# Estimates from a network trained on simulations (not calculations)

| compound | symmetry | theory | predicted E$_{g}$ [eV] |
|---|---|---|---|
| Co$_{2}$ZnAlMn | Fmmm | ML-r2SCAN+rVV10 | 0.00 |
| RhPt$_{3}$PdIr$_{3}$Ga$_{8}$ | I$\bar{4}$m2 | ML-r2SCAN+rVV10 | 0.00 |
| BaPdWO6 | P-1 | ML-r²SCAN | 1.52 |
| Ga$_{7}$InBa$_{2}$ | P$\bar{4}$m2 | ML-r²SCAN | 0.00 |